{"compound": "Au₂F₇Li", "space_group": "Pnma", "method": "ML-r2SCAN+rVV10", "largest gap in the vibrational density of states (VDOS) [cm-1]": 115}
{"compound": "BBiO₄Ra", "space_group": "P2₁/m", "method": "ML-DFT (r2SCAN)", "largest gap in the vibrational density of states (VDOS) [cm-1]": 76}
{"compound": "CrLiTe₂", "space_group": "P3̄m1", "method": "ML-DFT (r2SCAN)", "largest gap in the vibrational density of states (VDOS) [cm-1]": 23}
{"compound": "RhRuF6", "space_group": "R-3", "method": "ML-DFT (r2SCAN)", "largest gap in the vibrational density of states (VDOS) [cm-1]": 41}
{"compound": "InSe₈W₅", "space_group": "I4/mmm", "method": "ML-DFT (r2SCAN)", "largest gap in the vibrational density of states (VDOS) [cm-1]": 9}
{"compound": "SbZn", "space_group": "Pnma", "method": "ML-DFT (r2SCAN)", "largest gap in the vibrational density of states (VDOS) [cm-1]": 5}
{"compound": "RbMgF3", "space_group": "Pm-3m", "method": "ML-DFT (r2SCAN)", "largest gap in the vibrational density of states (VDOS) [cm-1]": 7}
{"compound": "Rb3Mo2O7I", "space_group": "P63/mmc", "method": "ML-DFT (r2SCAN)", "largest gap in the vibrational density of states (VDOS) [cm-1]": 405}
{"compound": "Cl₉Sr₂V", "space_group": "Cmmm", "method": "ML-DFT (r2SCAN)", "largest gap in the vibrational density of states (VDOS) [cm-1]": 26}
{"compound": "C₂H₈Au₂F₆LiAgO", "space_group": "Cmcm", "method": "ML-r2SCAN+rVV10", "largest gap in the vibrational density of states (VDOS) [cm-1]": 1696}
{"compound": "F₆NbNi", "space_group": "P1̄", "method": "ML-r2SCAN+U", "largest gap in the vibrational density of states (VDOS) [cm-1]": 38}
{"compound": "SrHg2O3", "space_group": "Immm", "method": "ML-DFT (r2SCAN)", "largest gap in the vibrational density of states (VDOS) [cm-1]": 34}
{"compound": "CsNaLiAlO3", "space_group": "Ama2", "method": "ML-DFT (r2SCAN)", "largest gap in the vibrational density of states (VDOS) [cm-1]": 59}
{"compound": "MoNi₃O₆", "space_group": "R3̄", "method": "ML-DFT (r2SCAN)", "largest gap in the vibrational density of states (VDOS) [cm-1]": 46}
{"compound": "Hg6Te2S", "space_group": "Pmmm", "method": "ML-DFT (r2SCAN)", "largest gap in the vibrational density of states (VDOS) [cm-1]": 46}
{"compound": "CaSe₃Zn₂", "space_group": "Immm", "method": "ML-DFT (r2SCAN)", "largest gap in the vibrational density of states (VDOS) [cm-1]": 0}